| crystal | symmetry | method | remark | highest Γ-point phonon frequency [cm⁻¹] |
|---|---|---|---|---|
| CuMn2GeSe4 | I-42m | ML-r2SCAN | without LO-TO splitting | 228 |